Neural-network predictions for possibly hypothetical materials (not first-principles results).

| Crystal | Functional | Remark | Predicted E_g (with band tails) [eV] |
|---|---|---|---|
| lanthanum silicon magnesium oxide glass (Si/(La+Si+Mg) = 0.33, Mg/(La+Si+Mg) = 0.22) | ML-HSE06 | a learned potential made the glass | 5.46 |